Estimated by a model fitted to DFT

ML-HSE06 gives Cd on Hf's site next to F on O's site in monoclinic HfO2 in P21/c (remark: shallow levels aren't counted) a trap level E_t − E_v (0/−) of 0.88 eV. surrogate HSE06 predicts that tellurium at the carbon position complexed with fluorine at the carbon position in 4H-SiC in P63mc, #186 (remark: shallow levels aren't counted) has a trap level E_t − E_v (2+/+) of 1.9 eV.